{"compound": "In2Sr2O5", "space_group": "Ima2", "system": "Y atom occupying a Sr lattice site", "method": "ML-DD-RSH-CAM", "remark": "further charges may be stable", "transition level above valence band (+1/0) [eV]": 3.4}
{"compound": "junction between InAlAs (68.75% In) and HgZnSe (50% Hg), coherently strained to (110)-oriented InAs", "method": "ML-HSE06+SOC", "remark": "this method failed a lab check", "hole barrier from the first layer into the second [eV]": 0.3}
{"compound": "Cu5RuY6", "space_group": "Cmmm", "system": "Y and Ru on each other's sites, charge: 0", "method": "ML-r2SCAN", "energy to exchange two nearby atoms [eV]": 2.6}
{"compound": "single-layer platinum ditelluride/tantalum diselenide interface", "method": "ML-r²SCAN+rVV10 with HSE06 band edges", "remark": "this method failed a lab check", "electron barrier [eV]": 1.0}
{"compound": "cubic strontium selenide (100) covered by AlB2-type ThNi2(10-10)", "method": "ML-r²SCAN+rVV10", "remark": "this method failed a lab check", "work of separation [J/m²]": 1.4}
{"compound": "a-NbAlO4 on a Ge7Sn substrate", "method": "ML-r²SCAN with hybrid band edges", "remark": "a learned potential made the glass; this method failed a lab check", "electron barrier [eV]": 2.0}
{"compound": "C10H16BrN2O2S4Bi", "space_group": "P-1", "method": "ML-r²SCAN+rVV10", "predicted band gap [eV]": 3.3}
{"compound": "LuSbO4", "space_group": "P-1", "system": "(001) surface plane", "method": "ML-r2SCAN", "ionization potential [eV]": 6.2}
{"compound": "Pt2Y5Sb", "space_group": "I4/mcm", "method": "ML-r²SCAN, quasi-harmonic to first order", "mean linear thermal expansion at 300 K by r2SCAN [10⁻⁶/K]": 13}
{"compound": "BaO", "space_group": "I4/mcm", "method": "ML-r²SCAN+rVV10", "mean linear thermal expansion at 300 K [ppm/K]": 17}
{"compound": "a-Ge10Sb14Se52S24 (at.%)", "method": "ML-r²SCAN+D3", "remark": "a learned potential made the glass", "formation energy [eV/atom]": -0.1}
{"compound": "AuPdNi2Hf4", "space_group": "R-3m", "method": "ML-r2SCAN", "predicted band gap [eV]": 0.0}
{"compound": "junction between sodium antimonate and lanthanum scandate, coherently strained to (001)-oriented SrTiO3", "method": "an ML model of a dielectric-dependent hybrid+SOC", "remark": "this method failed a lab check", "electron barrier from the first layer into the second [eV]": 3.7}
{"compound": "nickel monoaluminide (110) bonded to anti-anatase-type dimolybdenum nitride (001)", "method": "ML-r²SCAN+rVV10", "remark": "this method failed a lab check", "work of separation [J/m²]": 3.0}
{"compound": "zircon-type VSmO4", "system": "N atom occupying an O lattice site", "method": "ML-r²SCAN with HSE06 band edges", "remark": "further charges may be stable; 4f levels left out", "transition level above valence band (0/-1) [eV]": 2.3}
{"compound": "TaPdBaRbO6", "space_group": "Pnnm", "system": "(001) surface plane", "method": "ML-r²SCAN+rVV10", "ionization potential [eV]": 5.0}